Estimates from a network trained on simulations for possibly hypothetical materials

LaPaC2 in R-3m, (10-10) surface by ML-RPBE => RPBE-calculated nitrogen adsorption energy ΔE_N* -1.39 eV
GaTi5N3 in Cmmm, neutral N vacancy, N-rich by ML-r²SCAN => E<sub>f</sub> 4.03 eV
AlSc/amorphous ZrO<sub>2</sub> gate stack by ML-r²SCAN (remark: a learned potential made the glass) => work per unit area to separate the interface without relaxation 3.66 J/m2
Mo(110) on top of Al-terminated LiAlO<sub>2</sub>(101) by ML-r2SCAN+rVV10 (remark: this method failed a lab check) => work of separation (WoS) 2.06 J/m2
Rh<sub>2</sub>Sr<sub>5</sub> in C2/c, (Rh_Sr + Sr_Rh) defect complex, charge: 0 by ML-r²SCAN => swap energy ΔE<sub>swap</sub> for two nearby atoms 3.66 eV
AlN(000-1)/Ru<sub>2</sub>Si interface by ML-r2SCAN with HSE06 band edges (remark: this method failed a lab check) => barrier height Φ<sub>Bn</sub> 2.51 eV
AlB2-type YSi<sub>2</sub>(10-10)/Pd(100) interface by ML-r2SCAN+rVV10 (remark: this method failed a lab check) => work of interfacial separation 4.98 J/m2
ZnPtPd<sub>2</sub> in Cmmm, (021) surface by ML-r²SCAN => surface energy 1.65 J/m2
TaAs(001) contact on Zr<sub>2</sub>N<sub>2</sub>S(0001) by ML-r2SCAN+rVV10 with HSE06 band edges (remark: this method failed a lab check) => barrier height Φ<sub>Bn</sub> -0.14 eV
In3Ag2Au6Se in R3m by ML-r²SCAN => estimated energy gap 0.00 eV
MnCa<sub>21</sub>H<sub>36</sub>Br<sub>8</sub> in Pm by ML-r²SCAN => estimated energy gap 2.36 eV
Au<sub>3</sub>Ta/amorphous SiO<sub>2</sub> gate stack by ML-r²SCAN (remark: a learned potential made the glass) => work per unit area to separate the interface without relaxation 0.12 J/m2
Mo<sub>3</sub>Au/amorphous Al<sub>2</sub>O<sub>3</sub> gate stack by ML-r²SCAN (remark: a learned potential made the glass; this method failed a lab check) => eWF 4.30 eV
CuZn(110) on top of anatase-structured TiO<sub>2</sub>(101) by ML-r2SCAN+rVV10 with HSE06 band edges => barrier height Φ<sub>Bn</sub> 0.16 eV
stack with a mixed oxide of gallium (75%) and lanthanum (25%) between amorphous SiO<sub>2</sub> and amorphous HfO<sub>2</sub> by ML-r²SCAN (remark: a learned potential made the glass; this method failed a lab check; the HfO2 is largely crystalline) => change in threshold voltage -0.154 V
ML PtS<sub>2</sub>/Mo(110) interface by ML-r2SCAN+rVV10 with HSE06 band edges (remark: this method failed a lab check) => barrier height Φ<sub>Bn</sub> 1.30 eV
K4GeSe4 in P-43n by ML-r2SCAN+rVV10 => formation energy -1.19 eV atom⁻¹
In<sub>2</sub>Ga<sub>2</sub>SbAs<sub>2</sub>WSe<sub>4</sub> in R3 by ML-GGA-PBEsol => estimated energy gap 0.00 eV
Sc<sub>3</sub>GeAs<sub>4</sub>P in P1, (001) surface by ML-r2SCAN+rVV10 => electron work function 5.11 eV
glassy Ta-Si-Hf-O (cation ratio Ta:Si:Hf = 58:26:16) by ML-r2SCAN with HSE06's shift (remark: a learned potential made the glass; this method failed a lab check) => estimated Tauc gap energy E<sub>T</sub> 4.92 eV
trigonal GeO<sub>2</sub>(01-11)/monoclinic Ga<sub>2</sub>O<sub>3</sub>(100) heterointerface by ML-r2SCAN+rVV10 with HSE06 band edges => VBO (GeO<sub>2</sub> − Ga<sub>2</sub>O<sub>3</sub>) -0.45 eV
GaSi<sub>3</sub>N<sub>5</sub> in Cc by ML-r²SCAN => estimated energy gap 3.74 eV
Pd5B2 on β-Ga2O3(100) by ML-r2SCAN with HSE06 band edges (remark: this method failed a lab check) => barrier height Φ<sub>Bn</sub> 0.57 eV
C11H21N2O5As in P21 by ML-r2SCAN+rVV10 => effective mass of holes 10.6 mₑ